At the ML-DFT (r2SCAN) level, tetragonal GaZrIr [P4/nmm, tetragonal] shows an absorption of a small sphere in water (400 to 700 nm) of 10.1 μm²/μm³.